FeAsO₄ [I4₁md], (112) slab, from the bulk band edges / ML-hybrid DFT (HSE06) / ionization energy 8.66 eV
SrCa₂LaSiPS₁₂ [R3], (10-11) slab, from the bulk band edges / ML-hybrid DFT (HSE06) / ionization energy 6.26 eV
MnFe₄NiF₁₂ [Pm], (011) slab, from the bulk band edges / ML-r²SCAN+U / ionization energy 5.64 eV
Te₂P₂O₇ [P-1], (001) slab, from the bulk band edges / ML-hybrid DFT (HSE06) / ionization energy 7.17 eV
Sr₄SbPO [I4mm], (001) slab, from the bulk band edges / ML-hybrid DFT (HSE06) / ionization energy 3.76 eV
GdB2O4(OH) [P21/c], (11-1) surface, from the bulk band edges / ML-DFT (r2SCAN) / ionization energy 7.15 eV
Li4SO5 [C2/c], (100) surface, from the bulk band edges / ML-hybrid DFT (HSE06) / ionization energy 6.73 eV
HgIr2S4 [Fd-3m], (111) surface, from the bulk band edges / ML-r²SCAN+rVV10 / ionization energy 5.02 eV
melilite-type Ca₂MgGe₂O₇, (001) slab, from the bulk band edges / ML-DFT (r2SCAN) / ionization energy 4.26 eV
SrAlF₅ [P2₁/c], (011) slab, from the bulk band edges / ML-DFT (r2SCAN) / ionization energy 9.19 eV
Pr₂Se₄O₁₁ [C2/c], (001) slab, from the bulk band edges / ML-hybrid DFT (HSE06) (remark: 4f levels left out) / ionization energy 7.05 eV
La₁₂Sc₃InO₂₄ [P6₃/m], (12-30) slab, from the bulk band edges / ML-hybrid DFT (HSE06) / ionization energy 5.89 eV
Sn₂OsF₈ [C2/m], (001) slab, from the bulk band edges / ML-hybrid DFT (HSE06) / ionization energy 7.11 eV
ScSb₃S₆ [Pmn2₁], (010) slab, from the bulk band edges / ML-r²SCAN+rVV10 / ionization energy 6.01 eV
LaCrTe₃ [Pnma], (001) slab, from the bulk band edges / ML-hybrid DFT (HSE06) / ionization energy 4.30 eV
Gd₂H₄Se [R-3m], (01-12) slab, from the bulk band edges / ML-DFT (r2SCAN) / ionization energy 4.54 eV
Ba₂Y₃Ge₂O₈F₅ [Pba2], (100) slab, from the bulk band edges / ML-DFT (r2SCAN) / ionization energy 6.60 eV
SbSeCN [P4/nnc], (100) slab, from the bulk band edges / ML-DFT (r2SCAN) / ionization energy 5.10 eV
RbLaSiO₄ [P2₁2₁2₁], (001) slab, from the bulk band edges / ML-DFT (r2SCAN) / ionization energy 4.49 eV
α-Ca₂P₂O₇, (100) slab, from the bulk band edges / ML-DFT (r2SCAN) / ionization energy 6.76 eV
Mn₂ZrO₄ [C2/m], (100) slab, from the bulk band edges / ML-hybrid DFT (HSE06) / ionization energy 5.20 eV
Nd₂W₂O₉ [I2₁3], (100) slab, from the bulk band edges / ML-DFT (r2SCAN) (remark: 4f levels left out) / ionization energy 7.38 eV
CuIn₃Se₅ [Fdd2], (010) slab, from the bulk band edges / ML-hybrid DFT (HSE06) / ionization energy 5.88 eV
Fr₃Rb₃Al₂Ge₄O₁₄ [P-1], (101) slab, from the bulk band edges / ML-hybrid DFT (HSE06) / ionization energy 5.82 eV
Mg₂HfS₄ [Pnma], (201) slab, from the bulk band edges / ML-hybrid DFT (HSE06) / ionization energy 6.89 eV
CdBi₂O₆ [P-31m], (0001) slab, from the bulk band edges / ML-hybrid DFT (HSE06) / ionization energy 8.49 eV
Ca₃Mg₂V₃O₁₂ [I4₁/acd], (112) slab, from the bulk band edges / ML-hybrid DFT (HSE06) / ionization energy 5.29 eV
Ga2Se3 [P21/m], (110) surface, from the bulk band edges / ML-r²SCAN+rVV10 / ionization energy 5.80 eV
Be2SiC2 [P63cm], (11-20) surface, from the bulk band edges / ML-hybrid DFT (HSE06) / ionization energy 5.48 eV
CaScO(BO3) [Ccc2], (100) surface, from the bulk band edges / ML-hybrid DFT (HSE06) / ionization energy 6.46 eV
Mg₃Ga₁₂As₁₄ [P3m1], (01-18) slab, from the bulk band edges / ML-r²SCAN+rVV10 / ionization energy 4.98 eV
MgWO4 [C2/c], (001) surface, from the bulk band edges / ML-hybrid DFT (HSE06) / ionization energy 8.98 eV